Estimates, from a fitted model

For each compound: ML-estimated average volume per atom [Å³]; ML-estimated bulk modulus K [GPa]; ML-estimated melting point T_m [K]; ML-estimated highest Γ-point phonon frequency [cm⁻¹]; ML-estimated Debye temperature [K]
H₄C₅SIBr₄O 18.7 8.7 411 3162 150
Rb2BaCr2O8 16.7 38.8 1243 933 270
CsRb2NdTa2O8 17.7 69 1667 866 293
Br₆K₂RbRh 33 14.9 799 242 136
Cl₄Mn₆O₁₄S₄Si 15.8 45.0 1044 1040 337
DyW₂ 19.7 170 2535 256 261
CsNaLaTaO5 16.7 70 1745 802 307
LiSbMoO6 (space group P21) 11.3 105 1269 909 495